Task: estimate the ML-r2SCAN+rVV10 with HSE06 band edges result for a substitutional nickel impurity at the sodium site (NiNa) in elpasolite Cs2NaErCl6 (remark: further charges may be stable; 4f levels left out).
Answer: transition level above valence band (0/-1) 5.3 eV

Task: estimate the ML-r2SCAN+rVV10 result for non-crystalline B0.72Na0.16Al0.12O1.34 (remark: a learned potential made the glass).
Answer: formation energy -2.6 eV/atom